Machine-learning estimates, not calculations

With ML-estimated r2SCAN+rVV10, we obtain for GaSb(111)A [F-43m] grown on CdSe(0001)B [P63mc] a work of interfacial separation of 1.38 J m-2. With ML-estimated r2SCAN+rVV10, we obtain for FeAl3Si2(001) [Pbcn] grown on V3B4(001) [Immm] a work of interfacial separation of 4.54 J m-2. Calculations on TbMg(100) [Pm-3m] grown on SrAgP(10-10) [P63/mmc] with ML-estimated r2SCAN+rVV10 (remark: this method failed a lab check: work of separation) yield a work of interfacial separation of 1.65 J m-2. With ML-estimated r2SCAN+rVV10, we obtain for FePd(101) [P4/mmm] grown on Rh(110) [Fm-3m] a work of interfacial separation of 3.82 J m-2. With ML-estimated r2SCAN+rVV10, we obtain for MnPd(001) [P4/mmm] grown on SrHfO3(001) [Pnma] (remark: this method failed a lab check: work of separation) a work of interfacial separation of 1.54 J m-2. Calculations on Zr2Ni(101) [I4/mcm] grown on CdO(100) [Fm-3m] with ML-estimated r2SCAN+rVV10 (remark: this method failed a lab check: work of separation) yield a work of interfacial separation of 3.26 J m-2. Calculations on NbRu(101) [P4/mmm] grown on Cr2AlC(0001) [P63/mmc] with ML-estimated r2SCAN+rVV10 yield a work of interfacial separation of 5.28 J m-2. Calculations on Os(0001) [P63/mmc] grown on KAgO(101) [I4/mmm] with ML-estimated r2SCAN+rVV10 (remark: this method failed a lab check: work of separation) yield a work of interfacial separation of 1.62 J m-2. Calculations on NbPd3(001) [I4/mmm] grown on Hf2Ge(112) [I4/mcm] with ML-estimated r2SCAN+rVV10 yield a work of interfacial separation of 3.98 J m-2. Calculations on P42/nmc HfO2(001) on F-43m CdSe(110) with ML-estimated r2SCAN+rVV10 yield a work of interfacial separation of 0.56 J m-2. With ML-estimated r2SCAN+rVV10, we obtain for BaS(100) [Fm-3m] grown on NaRhO2(10-14) [R-3m] a work of interfacial separation of 0.77 J m-2. Calculations on SrSnO3(001) [Pnma] grown on Bi2Al4O9(010) [Pbam] with ML-estimated r2SCAN+rVV10 yield a work of interfacial separation of 0.64 J m-2.